1. Ta<sub>6</sub>VCu [Cmmm, no. 65]: ML-r²SCAN interband part of Im ε(ω) at a photon energy of 1 eV 57
2. Li2FeV(AsO4)2(OH)2 [P-1]: ML-r2SCAN+U shifted to the HSE06 gap index of refraction at 589 nm 1.9